Machine-learning estimates for known or invented materials

Task: estimate the ML-hybrid DFT (HSE06) result for Cs2HgTe2 (Ibam).
Answer: predicted Eg^dir (with SOC) 2.10 eV